Estimates, from a fitted model

For each compound: ML-estimated enthalpy of formation ΔH_f [eV/atom]; ML-estimated characteristic Debye temperature [K]
HoBrO = -3.29, 234
Cr$_2$Ta$_2$Hf$_3$Si$_3$O$_{20}$ = -3.16, 492
Cd2Si = 0.02, 273
calcium silicide (CaSi$_5$) = -0.18, 506
AgCS$_2$ = 0.06, 182
Al$_6$Eu$_3$AgI$_3$O$_{20}$ = -2.56, 407
NbH3 = -0.08, 488
cesium silver iodide (CsAgI$_2$) = -1.07, 98.9